Rb₃BSe₃ (P2₁/m), V_{Rb} by ML-HSE06 (remark: further charges may be stable) -> (0/-) defect level above the top of the valence band 0.60 eV
C₁₃H₁₄FTeO₇S (P2₁) by ML-r2SCAN+rVV10 -> predicted band gap 3.11 eV
interface of GaAs₁₋ₓSbₓ (x = 0.5) with InₓAl₁₋ₓSb (x = 0.4375) on GaAs(001) by ML-HSE06 with spin–orbit coupling (remark: this method failed a lab check) -> valence-band edge of GaAs₀.₅Sb₀.₅ above that of In₀.₄₃₇₅Al₀.₅₆₂₅Sb -0.39 eV
amorphous Al35Hf35Nb19Si11 oxide by ML-r2SCAN with HSE06's shift (remark: a learned potential made the glass; this method failed a lab check) -> predicted E_Tauc 4.48 eV
Nb₄N₅/AlSb (001) metal-semiconductor junction by ML-r²SCAN -> interfacial energy γ 0.96 J m⁻²
terbium sesquisulfide (Immm) by ML-r²SCAN (remark: without LO-TO splitting) -> highest Γ-point phonon frequency 313 cm-1
RbAl₄O₅(OH)₃ (Pm) by ML-r²SCAN -> εs 8.7
Cs₂PbIBrCl₂ (I4mm) by ML-r2SCAN+rVV10 (remark: without LO-TO splitting) -> highest Γ-point phonon frequency 182 cm-1
film of tetragonal NbP (101) on cubic CuBr (110) by ML-r2SCAN+rVV10 with HSE06 band edges (remark: this method failed a lab check) -> Schottky barrier Φn 1.02 eV
amorphous Al-Ge-Sn-O (cation ratio Al:Ge:Sn = 48:44:8) by ML-r²SCAN (remark: a learned potential made the glass) -> dielectric constant κ (static) 8.8
Be4Se3S (P-43m), Be migration by the vacancy mechanism, charge: 2, path: the easiest by ML-r2SCAN on a learned potential's paths -> E_mig 1.47 eV
RbSrBiO₃ (P2₁/c) by ML-r2SCAN+rVV10 -> formation energy per atom -2.03 eV/atom
Fe6Cu3NiSe7 (R-3m) by ML-r²SCAN -> ħω_p 1.14 eV
Hf4Nb6InAl4C8 (P2/m), (001) surface by ML-r²SCAN -> work function φ 4.06 eV
La₂Rh₂MnSi₃ (Amm2) by ML-r²SCAN -> ħω_p 2.06 eV
Na₄Al₃Si₃O₁₂F (P-43n) by ML-r²SCAN -> εs 4.47
amorphous gallium-tellurium-sulfur (25 at.% Ga, 7 at.% Te and 68 at.% S) by ML-r2SCAN+D3 (remark: a learned potential made the glass) -> form. energy -0.36 eV/atom
ZnGa2SeS3 (P1), at 300 K by ML-r²SCAN -> lattice thermal conductivity without isotope scattering 12.7 W/(m·K)
Zr5RuPt4 (P4/mmm) by ML-r²SCAN -> bulk modulus 180 GPa
Ca3Ni3Ga8 (Cmcm), (132) surface by ML-r²SCAN -> γ_surf 1.09 J m⁻²
Cu3Au(111) on MgF2(101) (rutile structure) by ML-r2SCAN+rVV10 with HSE06 band edges -> Schottky barrier Φn 3.47 eV
ordered Hg₀.₂₅Zn₀.₇₅Te (Pmn2₁), Li_{Hg} by ML-HSE06 (remark: further charges may be stable) -> (0/-) defect level above the top of the valence band 0.04 eV
cubic SiC₂N₄ (111)/cubic BaS (100) heterostructure by ML-r2SCAN+rVV10 with HSE06 band edges -> valence-band edge of SiC₂N₄ above that of BaS -1.09 eV
plutonium monosulfide (R-3m), (0001) surface plane by ML-r²SCAN -> γ_surf 1.45 J m⁻²
OsO₂ (110) with an In (101) overlayer by ML-r2SCAN+rVV10 (remark: this method failed a lab check) -> separation work 1.97 J m⁻²
SiAs₂S₄ (R-3m), V_{S}⁰, S-rich limit by ML-r2SCAN+rVV10 -> defect formation enthalpy ΔHf 0.96 eV
Mo₃Re/a-Al₂O₃, with 4.5 O/nm² at the interface by ML-r²SCAN (remark: a learned potential made the glass) -> work per unit area to separate the interface without relaxation 2.20 J m⁻²
amorphous Hf₂₃.₆Si₁₁.₆O₅₃.₁N₁₁.₇ by ML-r2SCAN with HSE06's shift (remark: a learned potential made the glass; this method failed a lab check) -> predicted E_Tauc 4.41 eV
interface of Al₀.₀₆₂₅Ga₀.₉₃₇₅As₀.₅₆₂₅Sb₀.₄₃₇₅ with In₀.₅Al₀.₅As₀.₇₅Sb₀.₂₅ on InAs(001) by ML-HSE06 with spin–orbit coupling (remark: this method failed a lab check) -> conduction-band edge of In₀.₅Al₀.₅As₀.₇₅Sb₀.₂₅ above that of Al₀.₀₆₂₅Ga₀.₉₃₇₅As₀.₅₆₂₅Sb₀.₄₃₇₅ 0.20 eV
Ca2Zn21Cd14Hg3Se40 (Pc), at 300 K by ML-r²SCAN -> lattice thermal conductivity without isotope scattering 1.45 W/(m·K)
CaPd (P6₃/mmc) by ML-r2SCAN+rVV10 -> formation energy per atom -0.63 eV/atom
Sr₂Zn₄InO₇ (I4) by ML-r²SCAN -> bulk modulus 113 GPa